Estimated by a model fitted to DFT

At the ML-predicted HSE06 level, Sc occupying one Ga site as a nearest neighbour of the Ga monovacancy in zinc-blende GaP (remark: shallow levels aren't counted) shows a ε(0/-1) above the valence band maximum of 0.5 eV.
At the surrogate HSE06 level, migration of interstitial H in BAs (space group F-43m) (zinc-blende, charge +1) shows a rate-limiting migration barrier of 0.61 eV.
According to ML-estimated HSE06, a Cl_i interstitial paired with an O atom at an interstitial site in cubic Y2O3 (space group Ia-3) (remark: shallow levels aren't counted) has a +2/+1 level, VBM-referenced of 0.62 eV.
At the ML-HSE06 level, a complex of Cl at a C site and Ti at a Si site in 4H-SiC (remark: shallow levels aren't counted) shows a transition level above valence band (+2/+1) of 2.09 eV.
According to surrogate HSE06, a Mg_Sr substitution next to silicon in place of one strontium atom in tetragonal SrTiO3 (remark: shallow levels aren't counted) has a +2/0 level relative to the VBM of 3.05 eV.
At the ML-predicted HSE06 level, Cd at a site normally held by Zr directly beside Mn substituting for Zr in monoclinic ZrO2 shows a complex binding energy, Cd_Zr(-2) + Mn_Zr(-2) → Cd_Zr–Mn_Zr(-4) of -0.63 eV.
According to estimated HSE06, the nearest-neighbour pair of Be substituting for Al and substitutional Na on the Al site in wurtzite AlN (space group P63mc) (remark: shallow levels aren't counted) has a E(+1/0) − E_VBM of 0.48 eV.
According to estimated HSE06, Ta occupying one B site with Si substituting for B as its nearest neighbour in BN (space group F-43m) has a complex binding energy, Si_B(+1) + Ta_B(+1) → Si_B–Ta_B(+2) of -0.47 eV.